| formula | symmetry | case | theory | remark | result |
|---|---|---|---|---|---|
| monoclinic Hg(SeCN)2 | C2/m | - | ML-r2SCAN+rVV10 and HSE06 | - | static ε_r 8.9 |
| Cd(0001) on CaO(110) (rock salt structure) | - | - | ML-r2SCAN+rVV10 with HSE06 band edges | - | barrier height Φ_Bn 1.97 eV |
| monoclinic BaCa3Cd2GaSb5 | Cc | (010) facet | ML-r²SCAN | - | ionisation energy 3.98 eV |
| film of RhSn2 on SiGe(110) | - | - | ML-r2SCAN with HSE06 band edges | this method failed a lab check | barrier height Φ_Bn 0.78 eV |
| InGaAs (In fraction 0.0625)/In0.4375Al0.125Ga0.4375P heterojunction grown on InP(001) | - | - | ML-HSE06 + SOC | this method failed a lab check | conduction band offset E_c(second layer) − E_c(first layer) 0.47 eV |
| InAlAs (In fraction 0.4375)/AlAs0.4375P0.3125Sb0.25 heterojunction grown on InP(110) | - | - | ML-HSE06 + SOC | this method failed a lab check | conduction band offset E_c(second layer) − E_c(first layer) 0.09 eV |
| amorphous Ga0.6Si0.4O1.46N0.16 on Si | - | - | ML-r2SCAN with hybrid band edges | a learned potential made the glass; this method failed a lab check | conduction band offset E_c(insulator) − E_c(semiconductor) 0.45 eV |
| tetragonal NiRhGe4 | I4/mcm | (114) facet | ML-r²SCAN | - | workfunction 4.62 eV |
| melt-quenched amorphous Ga9Ge14Si28Te43Se6 (at.%) | - | - | an ML model of a learned potential | - | specific mass 4.47 g cm⁻³ |
| orthorhombic AgY2CuO5 | Pnma | (100) facet, from the bulk band edges | ML-r²SCAN | - | ionisation energy 5.27 eV |
| Fe7SiRh6 | R-3 | (3-2-12) surface | ML-r²SCAN | - | workfunction 4.70 eV |
| film of Hf3Rh5 on Ge(110) | - | - | ML-r2SCAN with HSE06 band edges | this method failed a lab check | barrier height Φ_Bn 0.55 eV |